# Output of a DFT surrogate for known or invented materials (not simulated directly)

ML-r²SCAN+rVV10 predicts that Fe6(NO3)(OH)7F4 (space group P21, no. 4) has a bulk elastic modulus of 86 GPa.

ML-PBEsol+U predicts that Sr2Sc3Bi3Ru4O20 (space group P-1, no. 2) (remark: without LO-TO splitting) has a highest-frequency Γ mode without LO–TO splitting of 727 cm^-1.

ML-DFT-r2SCAN predicts that amorphous Al49Si36Ti15 oxide (remark: a learned potential made the glass) has a formation energy per atom of -3.04 eV per atom.

ML-r²SCAN+rVV10 predicts that the ML BiOI/NiSi2(110) interface has a rigid work of separation of 0.29 J/m2.